{"compound": "CuCr2O7", "space_group": "P2/c", "method": "ML-r2SCAN shifted to the HSE06 gap", "birefringence in the long-wavelength limit": 0.144}
{"compound": "Ge5H8N4OS", "space_group": "P21/c", "method": "ML-r2SCAN+rVV10 shifted to the HSE06 gap", "birefringence in the long-wavelength limit": 0.102}
{"compound": "CsKAuAs", "space_group": "P21/m", "method": "ML-r2SCAN+rVV10 shifted to the HSE06 gap", "birefringence in the long-wavelength limit": 0.54}
{"compound": "CaPuO4", "space_group": "P-1", "method": "ML-r2SCAN+U shifted to the HSE06 gap", "birefringence in the long-wavelength limit": 0.29}
{"compound": "Ca2MgGeS4", "space_group": "P3m1", "method": "ML-r2SCAN shifted to the HSE06 gap", "birefringence in the long-wavelength limit": 0.086}
{"compound": "K9CuRh4F23", "space_group": "C2/m", "method": "ML-r2SCAN+U shifted to the HSE06 gap", "birefringence in the long-wavelength limit": 0.035}
{"compound": "CdInF5", "space_group": "C2/c", "method": "ML-r2SCAN shifted to the HSE06 gap", "birefringence in the long-wavelength limit": 0.0176}
{"compound": "Mn5SnO8", "space_group": "P1", "method": "ML-r2SCAN+U shifted to the HSE06 gap", "birefringence in the long-wavelength limit": 0.28}
{"compound": "MgSiO3", "space_group": "C2/c", "method": "ML-r2SCAN shifted to the HSE06 gap", "birefringence in the long-wavelength limit": 0.0206}
{"compound": "Cs4BeBi2", "space_group": "R-3m", "method": "ML-r2SCAN+rVV10 shifted to the HSE06 gap", "birefringence in the long-wavelength limit": 0.30}
{"compound": "TlWOF4", "space_group": "C2/m", "method": "ML-r2SCAN+U+rVV10 shifted to the HSE06 gap", "birefringence in the long-wavelength limit": 0.38}
{"compound": "Ba24Ta8O43", "space_group": "P1", "method": "ML-r2SCAN shifted to the HSE06 gap", "birefringence in the long-wavelength limit": 0.034}
{"compound": "Na2BeSiS4", "space_group": "I-4", "method": "ML-r2SCAN shifted to the HSE06 gap", "birefringence in the long-wavelength limit": 0.047}
{"compound": "K2Mo2SnO6", "space_group": "C2/m", "method": "ML-r2SCAN+U shifted to the HSE06 gap", "birefringence in the long-wavelength limit": 0.184}
{"compound": "Ba2YbPbF15", "space_group": "P21", "method": "ML-r2SCAN shifted to the HSE06 gap", "birefringence in the long-wavelength limit": 0.055}
{"compound": "Se6H6ICdNS3", "space_group": "P-1", "method": "ML-r2SCAN+rVV10 shifted to the HSE06 gap", "birefringence in the long-wavelength limit": 0.40}